K2Hg3Te4 has an ML-estimated band gap of 1.4 eV at room temperature.